Neural-network predictions for known or invented materials.

When CsCo2Se3 in Cmcm (at 300 K) is calculated with ML-DFT (r2SCAN), the phononic thermal diffusivity is 0.64 mm²/s.
When NiGa6Sb2 in Pmn21 is calculated with ML-r2SCAN+rVV10, the resistivity × MFP, worst axis is 36.5 ×10⁻¹⁶ Ω m².